# A fitted model's guesses for real and hypothetical materials (not calculations)

When NaLaBe2H8 in P-3 is calculated with ML-DFT (r2SCAN), the hole mass is 1.69 m_e.
When C15H12CaFN2O4 in No. 1 is calculated with ML-hybrid DFT (HSE06), the predicted band gap is 3.84 eV.